Neural-network predictions for possibly hypothetical materials

[ML-DFT-r2SCAN] Nd3LuHg2O8 in Cmcm: total (electronic + ionic) dielectric constant = 14.9
[ML-r2SCAN+D4] AgMg2GaTe4 (102) in I-4, No. 82: γ_surf = 0.41 J/m2